MnZn3Sn3Au [I4/mmm] by ML-r2SCAN+rVV10 → bulk modulus B 75 GPa
Al4Gd10Hf6C13Te7 [P3m1, #156] by ML-DFT-r2SCAN → predicted energy band gap 0.00 eV
WSi2 on ZnTe(110) by ML-DFT-r2SCAN → interface energy E_int 2.12 J/m2
W3Mo6BaI2O27 [P2_1/m, #11], at T = 300 K by ML-DFT-r2SCAN → κ_lat without phonon-isotope scattering 1.68 W m⁻¹ K⁻¹
Au2GaAl6 [C2/m] by ML-DFT-r2SCAN → plasma frequency 6.57 eV
ZnLi2Te2 [Ibam, #72] by ML-DFT-r2SCAN → predicted energy band gap 2.05 eV
GdTaO4(001) (P2/c)/Ga2AsP(112) (P-4m2) [zincblende (110)] interface by ML-r2SCAN+rVV10 with HSE06 band edges (remark: 4f levels left out) → valence band offset of GdTaO4 with respect to Ga2AsP -3.73 eV
Ru4PrP12 [Im-3, #204] by ML-DFT-r2SCAN → plasma frequency 1.70 eV